CdBe4Se4S (P21), (10-3) surface
functional: ML-r2SCAN+rVV10
surface formation energy: 0.6 J/m2

BaSnO₃/SrHfO₃ interface (substrate: LaScO₃(001))
functional: an ML model of a dielectric-dependent hybrid + spin-orbit coupling
remark: this method failed a lab check
valence band offset ΔEv (positive if lower in the second layer): -0.1 eV

Sc4Zn3CoSn (C2), (22-1) surface
functional: ML-r²SCAN
surface formation energy: 1.4 J/m2

BaMg₃N₂F₂ (010) surface (#44)
functional: ML-r2SCAN+rVV10
ionization potential (IP): 3.4 eV

AgAlSe2 (I-42d), (102) surface, from the bulk band edges
functional: ML-r²SCAN
ionization potential (IP): 6.0 eV

GaKTe₂ (#15)
functional: ML-r2SCAN+rVV10
formation energy: -0.8 eV atom⁻¹

TiGeSb (#129)
functional: ML-r²SCAN
electron-phonon resistivity at 300 K: 23 μΩ-cm

Fe₁₂B₂Sb₈O₃₃ (#40)
functional: ML-r²SCAN
remark: without LO-TO splitting
highest phonon wavenumber at q = 0 (without LO–TO splitting): 1108 cm-1

SrKP₃O₉ (#188)
functional: ML-r²SCAN
high-frequency dielectric constant ε∞: 2.3

Pbcm PbO(100) on P21/m Y2S3(10-1)
functional: ML-r2SCAN+rVV10 with HSE06 band edges
valence band offset ΔEv (positive if lower in the substrate): -0.2 eV

Ta₂CoO₆ (#65)
functional: ML-r²SCAN
static dielectric constant ε0: 46

Ni₂ReIn₂GeB (013) surface (#6)
functional: ML-r²SCAN
surface formation energy: 1.2 J/m2

MnSn2SbO8 (Cmmm)
functional: ML-HSE06, on the structure from r2SCAN
HSE06 electronic dielectric constant: 4.2

Cs3KTh2Cl12 (P1), (100) surface, from the bulk band edges
functional: ML-r2SCAN+rVV10
ionization potential (IP): 6.9 eV

AlZnAsS (#29)
functional: ML-r²SCAN
static dielectric constant ε0: 10

Na(110) on CaWO4(001) (scheelite structure)
functional: ML-r2SCAN+rVV10 with HSE06 band edges
n-type barrier height: 0.4 eV